Approximate values from a learned model for possibly hypothetical materials (not simulated directly)

Calculations on the (001) surface of Mn-Cr-Al compound Mn2CrAl [P4/mmm] with ML-r²SCAN yield an E_ads(O) from r2SCAN of -1.66 eV.
With an ML model of the study of adsorption in HSE06 (starting from r2SCAN+rVV10's structures), we obtain for Li4HgCdSn2S8 (001) [P-42m] a ΔE_ads(CO) at the HSE06 level of -0.21 eV.
With ML-RPBE, we obtain for the (0001) surface of InBi2Se4 [R-3m] a ΔE_O (RPBE) of 1.98 eV.
With ML-RPBE, we obtain for the (111) surface of lithium indium carbide Li4In2C [Fd-3m] a ΔE_O (RPBE) of -1.18 eV.
With ML-r²SCAN, we obtain for HgIn4Sb4S (11-20) [R3m] an E_ads(H) from r2SCAN of 0.39 eV.
With an ML model of the study of adsorption in HSE06+D4 (starting from r2SCAN's structures), we obtain for the (001) surface of iridium platinum antimonide Ir3Pt13Sb16 [P2/m] a H* adsorption energy ΔE_ads (hybrid DFT, HSE06+D4) of -0.44 eV.
Calculations on Na10Tm5Al4In12Ni2 (100) [Pmm2] with ML-r²SCAN yield a r²SCAN adsorption energy of NH3 of -0.77 eV.
With ML-RPBE, we obtain for dicalcium manganate (101) [Pbam] a H2O adsorption energy (RPBE) of -0.78 eV.
With ML-RPBE, we obtain for the (0001) surface of titanium chromium silicide TiCr2Si6 [P6_222] a ΔE_H (RPBE) of -0.06 eV.
Calculations on the (10-11) surface of Mg-Rh-Pd compound Mg4RhPd [R-3c] with ML-RPBE yield a ΔE_S (RPBE) of -1.77 eV.
Calculations on the (010) surface of SrCa3Ti3VN8 [Pmm2] with ML-RPBE yield a ΔE_N (RPBE) of 0.74 eV.
With an ML model of the study of adsorption in HSE06 (starting from r2SCAN's structures), we obtain for the (11-20) surface of lanthanum gadolinium praseodymium oxide LaGd2Pr3O9 [P6_3] a ΔE_ads(OH) at the HSE06 level of 0.56 eV.
Calculations on the (100) surface of BaZn2(PO4)2 [P21/c] with ML-r²SCAN yield an E_ads(Cl) from r2SCAN of 0.84 eV.
Calculations on the (101) surface of ScRhGa [Pnma] with ML-RPBE yield a ΔE_H (RPBE) of -0.48 eV.
With an ML model of the study of adsorption in HSE06+D4 (starting from r2SCAN+rVV10's structures), we obtain for the (001) surface of Li4TeS5 [I4/m] a H* adsorption energy ΔE_ads (hybrid DFT, HSE06+D4) of -0.24 eV.
Calculations on the (110) surface of chromium selenide Cr5Se4 [I4/m] with ML-RPBE yield an OH adsorption energy (RPBE) of -0.14 eV.
Calculations on the (210) surface of Ti-W-Fe compound TiWFe4 [F-43m] with ML-RPBE yield a CH3 adsorption energy (RPBE) of 0.09 eV.
Calculations on the (010) surface of nickel indium selenide NiInSe2 [Cc] with ML-RPBE yield a ΔE_C (RPBE) of 4.21 eV.
Calculations on the (10-12) surface of Ta5Th6 [P63/mcm] with an ML model of the study of adsorption in HSE06 (starting from r2SCAN's structures) yield an E_ads(H) from HSE06 of -1.01 eV.
Calculations on the (121) surface of LaInO3 [Pnma] with an ML model of the study of adsorption in HSE06+D4 (starting from r2SCAN's structures) yield a H* adsorption energy ΔE_ads (hybrid DFT, HSE06+D4) of -0.54 eV.
With ML-RPBE, we obtain for the (103) surface of TmCu2Mn2 [I4/mmm] a ΔE_O (RPBE) of -1.86 eV.
Calculations on the (10-12) surface of barium gallium nitride Ba3GaN3 [P6_3/m] with ML-r²SCAN yield an E_ads(F) from r2SCAN of -1.92 eV.
Calculations on the (11-26) surface of gallium aluminum oxide Ga9Al7O24 [R3] with an ML model of the study of adsorption in HSE06 (starting from r2SCAN's structures) yield an E_ads(H) from HSE06 of -0.42 eV.
With ML-r²SCAN, we obtain for the (001) surface of SrCuScS3 [C2/m] an E_ads(Cl) from r2SCAN of -0.66 eV.
With an ML model of the study of adsorption in HSE06+D4 (starting from r2SCAN's structures), we obtain for the (031) surface of Mn8B8I [Pmmm] a NH3 adsorption energy (HSE06+D4) of -1.12 eV.
Calculations on the (111) surface of Ca-Zn compound Ca3Zn [Cmcm] with an ML model of the study of adsorption in HSE06 (starting from r2SCAN's structures) yield an E_ads(H) from HSE06 of -0.74 eV.
Calculations on the (010) surface of cesium indium antimonide CsInSb4 [Pnma] with ML-r²SCAN yield an E_ads(H) from r2SCAN of 0.40 eV.
Calculations on the (312) surface of Pr-Co-Mg compound Pr2Co2Mg [C2/c] with ML-RPBE yield a ΔE_N (RPBE) of -1.21 eV.
Calculations on Th2Mg3Mn4IrPt10 (11-20) [R3] with an ML model of the study of adsorption in HSE06 (starting from r2SCAN+rVV10's structures) yield a ΔE_ads(CO) at the HSE06 level of -1.92 eV.
Calculations on the (210) surface of Ag-Co-Sn compound Ag6CoSn [Pm-3] with ML-r²SCAN yield an E_ads(H) from r2SCAN of -0.21 eV.
With an ML model of the study of adsorption in HSE06+D4 (starting from r2SCAN's structures), we obtain for the (111) surface of platinum iridium silicide Pt3IrSi8 [Pm-3m] a N* adsorption energy ΔE_ads (hybrid DFT, HSE06+D4) of 0.21 eV.
Calculations on the (001) surface of MgVO4 [P21/c] with ML-r²SCAN yield a r²SCAN adsorption energy of OOH of 4.29 eV.